Estimates for ideal, clean interfaces

GeAsSe(001) on a Ca$_{3}$VN$_{3}$(100) substrate by ML-r2SCAN+rVV10 → work of separation per unit area 0.59 J m-2
yttrium tetraboride (100) on a calcium magnesium nitride (0001) substrate by ML-r2SCAN+rVV10 (remark: this method failed a lab check: work of separation) → work of separation per unit area 1.25 J m-2
iron platinum (001) on a tungsten disilicide (001) substrate by ML-r2SCAN+rVV10 → work of separation per unit area 4.43 J m-2
P4/nmm ThOTe(001) on F-43m CdS(100) by ML-r2SCAN+rVV10 → work of separation per unit area 0.46 J m-2
strontium(10-11) on a Mo$_{3}$Ga(110) substrate by ML-r2SCAN+rVV10 → work of separation per unit area 2.43 J m-2
iron platinum (101) on an indium monoselenide (0001) (P-6m2) substrate by ML-r2SCAN+rVV10 (remark: this method failed a lab check: work of separation) → work of separation per unit area 0.7 J m-2
P213 RhSi(100) on R3m Ga3PO7(11-20) by ML-r2SCAN+rVV10 (remark: this method failed a lab check: work of separation) → work of separation per unit area 2.23 J m-2
iron platinum (101) on a palladium silicide (11-21) substrate by ML-r2SCAN+rVV10 → work of separation per unit area 3.46 J m-2
LuPd(110) on a niobium pentoxide (100) substrate by ML-r2SCAN+rVV10 (remark: this method failed a lab check: work of separation) → work of separation per unit area 2.27 J m-2
Sr$_{2}$Sn(001) on a sodium chloride (100) substrate by ML-r2SCAN+rVV10 → work of separation per unit area 0.35 J m-2
hafnium tritelluride (001) on a Ba$_{2}$PdF$_{6}$(100) substrate by ML-r2SCAN+rVV10 (remark: this method failed a lab check: work of separation) → work of separation per unit area 0.15 J m-2
Ti$_{5}$Al$_{2}$C$_{3}$(0001) on a zirconium(10-10) substrate by ML-r2SCAN+rVV10 → work of separation per unit area 3.59 J m-2
Fm-3m Rh(100) on I4/mcm Mo2B(001) by ML-r2SCAN+rVV10 → work of separation per unit area 6.2 J m-2
LuRh$_{2}$(111) on a Ti$_{2}$GaC(0001) substrate by ML-r2SCAN+rVV10 → work of separation per unit area 5.31 J m-2
silver(111) on an iron platinum (101) substrate by ML-r2SCAN+rVV10 → work of separation per unit area 2.56 J m-2
lead sulfide (110) on a tetraindium triselenide (010) substrate by ML-r2SCAN+rVV10 → work of separation per unit area 0.46 J m-2